Estimated by a model fitted to DFT

4H-SiC, W on the C site beside a S atom occupying a C site; estimated HSE06 (remark: shallow levels aren't counted); transition level for +4/+3 relative to the VBM: 0.96 eV
HfO2 [P21/c], As_int carrying total charge +5, monoclinic; surrogate HSE06; long-range migration barrier: 2.86 eV
h-BN [P63/mmc], 1NN complex of a single P atom replacing B with Zr occupying one B site; estimated HSE06; complex binding energy with E_F at the conduction band's bottom: 0.99 eV
α-quartz SiO2, 1NN complex of P on the O sublattice with P substituting for Si; ML-predicted HSE06; binding energy (positive if they attract) (P_O(0) + P_Si(+1) → P_O–P_Si(+1)): 0.91 eV
GaSb [F-43m], Re migration by the vacancy mechanism, zinc-blende, on Ga's site, paired with a vacancy of Ga, charge -1; ML-HSE06; migration barrier: 1.94 eV
diamond cubic Si [Fd-3m], one Ba atom in place of a host Si atom and an extra Li atom between lattice sites side by side; ML-estimated HSE06; binding energy (positive if they attract) (Fermi level at mid-gap): 0.76 eV
2H-WS2 [P63/mmc], missing S atom beside Cl on the S site; estimated HSE06; binding energy when E_F lies at the conduction band's bottom: 0.5 eV
hafnon (HfSiO4), complex of the Cl interstitial and Nb occupying one Si site at nearest-neighbour separation; ML-estimated HSE06 (remark: shallow levels aren't counted); -1/-2 thermodynamic level (from VBM): 5.88 eV
monoclinic ZrO2, B(i) carrying total charge -1; ML-estimated r2SCAN; diffusion barrier: 1.72 eV
α-Al2O3, one Ga atom in place of a host Al atom paired with Sn occupying one Al site at nearest-neighbour distance; ML-predicted HSE06; neutral complex dissociation energy: 0.03 eV
2H-AlN, Ag replacing an Al atom next to a N_i interstitial; ML-estimated HSE06 (remark: shallow levels aren't counted); thermodynamic 0/-1 level above the valence band: 2.18 eV
wurtzite GaN, V_N-F_i pair; ML-estimated HSE06 (remark: shallow levels aren't counted); energy of the +2/0 transition above the valence band top: 1.19 eV
2H-MoS2, nearest-neighbor pair of an extra, interstitial nickel atom and chlorine replacing a sulfur atom; ML-HSE06; energy gain upon Cl_S(0) + Ni_i(0) → Cl_S–Ni_i(0): 0.09 eV
C, Zn interstitial [0], diamond-cubic; ML-r2SCAN; migration barrier: 2.31 eV
ZnSe [F-43m], Hf_i [+2], zinc-blende; ML-estimated r2SCAN; migration enthalpy: 1.26 eV
wurtzite ZnO, nearest-neighbor pair of an extra, interstitial iron atom and tellurium substituting for oxygen; surrogate HSE06; energy lowering upon pairing, Te_O(0) + Fe_i(+1) → Te_O–Fe_i(+1): 0.21 eV